Machine-learning estimates, not calculations

Calculations on the carbon–nickel complex (C_i–Ni_i) in 3C-silicon carbide with surrogate HSE06 hybrid DFT yield a pair binding energy (isolated defects minus complex) for C_i (q = +2) + Ni_i (q = 0) -> (C_i–Ni_i) (q = +2) of 1.06 eV.
Calculations on Mn on Hf's site next to N on O's site in HfO2 in Pca21 with ML-estimated HSE06 hybrid DFT (remark: shallow levels aren't counted) yield an acceptor level (0/−) above Ev of 2.33 eV.
With ML-estimated HSE06 hybrid DFT, we obtain for the germanium–tantalum complex (Ge_Ga–Ta_Ga) in hexagonal gallium nitride (remark: shallow levels aren't counted) a triple donor level (3+/2+) above Ev of 2.04 eV.
With estimated HSE06 hybrid DFT, we obtain for the lutetium–copper complex (Lu_Si–Cu_i) in diamond cubic silicon a pair binding energy (isolated defects minus complex) for Lu_Si (q = -1) + Cu_i (q = +1) -> (Lu_Si–Cu_i) (q = 0) of 0.74 eV.
With estimated HSE06 hybrid DFT, we obtain for Nb on Zr's site next to W on Zr's site in monoclinic ZrO2 in P21/c (remark: shallow levels aren't counted) an acceptor level (0/−) below Ec of 0.79 eV.
With ML-HSE06 hybrid DFT, we obtain for the arsenic–carbon complex (As_O–C_i) in α-aluminum oxide a pair binding energy (isolated defects minus complex) for As_O (q = -1) + C_i (q = +1) -> (As_O–C_i) (q = 0) of 2.01 eV.
With ML-estimated HSE06 hybrid DFT, we obtain for the chlorine–hydrogen complex (Cl_O–H_i) in tetragonal HfSiO4 (hafnium silicate) in No. 141 a pair binding energy (isolated defects minus complex) for Cl_O (q = -1) + H_i (q = -1) -> (Cl_O–H_i) (q = -2) of 0.04 eV.
With surrogate HSE06 hybrid DFT, we obtain for the tellurium–nitrogen complex (Te_N–N_i) in 2H-aluminum nitride (remark: shallow levels aren't counted) a transition level (0/2−) below Ec of 1.2 eV.
With estimated HSE06 hybrid DFT, we obtain for the boron–antimony complex (B_Si–Sb_Si) in alpha-quartz silica (remark: shallow levels aren't counted) a transition level (0/2−) above Ev of 5.64 eV.